At the ML-DFT-r2SCAN level, hexagonal LiCr2Re [#176] shows a shear modulus of elasticity of 59 GPa.